ML-r²SCAN predicts that Y8TiP3S4 in R-3m has an interband contribution to ε_2 at 0.75 eV of 28.2.
ML-r²SCAN predicts that VAu2Zn in P4/mmm has a degree of spin polarization of the current of 5 %.
ML-r²SCAN+rVV10 shifted to the HSE06 gap gives scandium fluoride in P21/c an estimated absorption onset energy minus bandgap of 0.123 eV.
ML-r²SCAN predicts that Sb3Mg in Cmcm has a volume-normalized absorption cross section of a small nanosphere in water (400–700 nm) of 11.7 μm²/μm³.